Values estimated by a neural network for known or invented materials (not calculations):

We ran ML-DFT-r2SCAN on Nb2Ni2Mo (P4/mbm, No. 127) and found that its formation energy is -0.14 eV per atom.
We ran ML-r2SCAN+rVV10 on a dilute Sn dopant in Au (R-3m, No. 166) and found that its heat of solution from its element is 0.15 eV.
When Mg2PdPt(0 1 0) surface (Cmmm, No. 65) is calculated with ML-DFT-r2SCAN, the surface energy is 1.40 J/m².
We ran ML-DFT-r2SCAN on LaY2Mo9 (R-3m, No. 166) and found that its estimated band gap is 0.00 eV.